Neural-network predictions for materials that may not exist (not first-principles results):

(001)-oriented La6Lu3CuS14 surface (Ibca), from the bulk band edges / ML-DFT-r2SCAN / electron affinity (EA): 3.80 eV
AgFe(SO4)2 (P-1), (10-2) surface, from the bulk band edges / ML-DFT-r2SCAN / electron affinity (EA): 6.14 eV
(510)-oriented RbV4O8 surface (C2/m), from the bulk band edges / ML-r2SCAN+U / electron affinity (EA): 4.25 eV
(100)-oriented Ga2LaN3 surface (Imm2), from the bulk band edges / ML-DFT-HSE06 / electron affinity (EA): 2.14 eV
(0001)-oriented CsGdSe2 surface (R-3m), from the bulk band edges / ML-DFT-HSE06 / electron affinity (EA): -0.47 eV
(110)-oriented Sc2O3 surface (Ia-3), from the bulk band edges / ML-DFT-r2SCAN / electron affinity (EA): 1.31 eV
(11-2)-oriented CdCoF5 surface (C2/c), from the bulk band edges / ML-r2SCAN+U / electron affinity (EA): 6.37 eV
(001)-oriented Cs2HgI4 surface (P21/m), from the bulk band edges / ML-DFT-HSE06 / electron affinity (EA): 2.71 eV
(05-54)-oriented Ba3GdInSe6 surface (R-3c), from the bulk band edges / ML-r2SCAN+rVV10 / electron affinity (EA): 3.01 eV
(310)-oriented CoAlO3 surface (Pna21), from the bulk band edges / ML-DFT-HSE06 / electron affinity (EA): 4.32 eV
(11-20)-oriented Ba4GeO6 surface (R-3c), from the bulk band edges / ML-DFT-r2SCAN / electron affinity (EA): -0.06 eV
Cs2SnI4Cl2 (C2/m), (11-2) surface, from the bulk band edges / ML-DFT-HSE06 / electron affinity (EA): 5.20 eV
(101)-oriented Ba2SnS3 surface (Pnma), from the bulk band edges / ML-r2SCAN+rVV10 / electron affinity (EA): 2.18 eV
(010)-oriented SrNa2SnS4 surface (I222), from the bulk band edges / ML-DFT-r2SCAN / electron affinity (EA): 2.82 eV
(0001)-oriented CaHf4(AsO4)6 surface (R-3), from the bulk band edges / ML-DFT-HSE06 / electron affinity (EA): 2.57 eV
(112)-oriented CrPO4 surface (Cmcm), from the bulk band edges / ML-DFT-HSE06 / electron affinity (EA): 4.48 eV
Eu4Ti3O12 (Fddd), (001) surface, from the bulk band edges / ML-DFT-HSE06 / electron affinity (EA): 4.88 eV
(010)-oriented Bi2As4O13 surface (C2/c), from the bulk band edges / ML-DFT-HSE06 / electron affinity (EA): 3.84 eV
(20-1)-oriented Ti3N4 surface (C2/m), from the bulk band edges / ML-DFT-HSE06 / electron affinity (EA): 4.66 eV
(010)-oriented ordered Ga0.25Al0.75N surface (Cm), from the bulk band edges / ML-DFT-HSE06 / electron affinity (EA): 1.68 eV
TlPb3HfNb3O13 (R3), (11-20) surface, from the bulk band edges / ML-DFT-r2SCAN / electron affinity (EA): 3.30 eV
(211)-oriented C17H16OS surface (P-1), from the bulk band edges / ML-DFT-HSE06 / electron affinity (EA): 2.34 eV
(011)-oriented CsBi3S5 surface (Pnma), from the bulk band edges / ML-DFT-HSE06 / electron affinity (EA): 3.59 eV
NaYSiO4 (Pbcm), (211) surface, from the bulk band edges / ML-DFT-HSE06 / electron affinity (EA): 0.91 eV
(110)-oriented RbF surface (Fm-3m), from the bulk band edges / ML-DFT-HSE06 / electron affinity (EA): -0.47 eV
BaV2TeO8 (C2/m), (20-1) surface, from the bulk band edges / ML-r2SCAN+U / electron affinity (EA): 4.27 eV
(20-1)-oriented AgOF surface (P-1), from the bulk band edges / ML-DFT-r2SCAN / electron affinity (EA): 4.91 eV
(010)-oriented Sr2SiO4 surface (Pnma), from the bulk band edges / ML-DFT-HSE06 / electron affinity (EA): 0.04 eV
(211)-oriented CuAlGeS4 surface (I-4), from the bulk band edges / ML-DFT-r2SCAN / electron affinity (EA): 4.12 eV
(001)-oriented N2AsO6 surface (P42/mnm), from the bulk band edges / ML-r2SCAN+U / electron affinity (EA): 5.67 eV
(001)-oriented Ba2Sc2Ga2PtO9 surface (P4/mbm), from the bulk band edges / ML-DFT-HSE06 / electron affinity (EA): 1.32 eV
(211)-oriented Li7Hf3Sc4NbO18 surface (P42/mnm), from the bulk band edges / ML-DFT-r2SCAN / electron affinity (EA): 2.52 eV